Machine-learning estimates for real and hypothetical materials (not first-principles results)

Calculations on CdS/Al0.125Ga0.875As0.375Sb0.625 on GaP(001) with ML-HSE06 + spin-orbit coupling (remark: this method failed a lab check) yield an E_c(Al0.125Ga0.875As0.375Sb0.625) - E_c(CdS) of 0.58 eV.